According to ML-r2SCAN, Ag24 Ge8 Mg3 Ni4 Sc1 in R3m has a predicted electronic band gap of 0.00 eV. According to ML-r2SCAN+U, Bi2 O6 W1 in Pnnm has an effective mass of a hole (m*_h) of 2.43 m0. According to ML-r2SCAN, Ag2 Be1 Pb1 S4 (101) in I-42m has a surface energy per unit area of 0.35 J/m². At the ML-HSE06 level, As2 Cl3 Fe1 O7 Se2 in P21/m shows an electronic part of the relative permittivity (ε_el) of 3.59. At the ML-r2SCAN with HSE06 band edges level, Ni on O's site in SrCaO2 in I41/amd (remark: further charges may be stable) shows a (+1/0) thermodynamic transition level above the valence band edge of 2.45 eV. At the ML-HSE06 level, Fe2 O4 Ti1 (110) in Fd-3m (from the bulk band edges) shows a valence band maximum below the vacuum level of 5.33 eV. According to ML-r2SCAN+rVV10 with HSE06 band edges, a Bi4Te3(10-11) (R-3m)/SiO2(01-11) (P3221) stack has a valence band offset (Bi4Te3 relative to SiO2) of 4.46 eV. According to ML-r2SCAN+rVV10 with HSE06 band edges, a TiS2(0001) (P-3m1)/RbNdO2(0001) (R-3m) stack (remark: 4f levels left out) has a valence band offset (TiS2 relative to RbNdO2) of 0.24 eV. At the ML-r2SCAN level, Rb2SiSb2 in Ibam shows a shear modulus of elasticity of 7.2 GPa. According to an ML model of the study of adsorption in HSE06+D4 (starting from r2SCAN+rVV10's structures), P2 Ra1 Zn2 (103) in I4/mmm has a H adsorption energy (HSE06+D4) of 0.41 eV. According to an ML model of the study of adsorption in HSE06+D4 (starting from r2SCAN's structures), the (110) surface of Sr2Ir4In3 in Cmce has a H adsorption energy (HSE06+D4) of -1.04 eV. According to ML-r2SCAN+U, Ga1 Ir2 Ni2 O8 in P4/nmm has an ω_p of 1.18 eV.